Estimated by a model fitted to DFT

| Crystal | System | Functional | Charge-conserving binding energy for Li_Hf(+1) + Y_Hf(0) → Li_Hf–Y_Hf(+1) [eV] |
|---|---|---|---|
| polar orthorhombic HfO2 | Li on Hf's site next to Y on Hf's site | ML-HSE06 | 1.06 |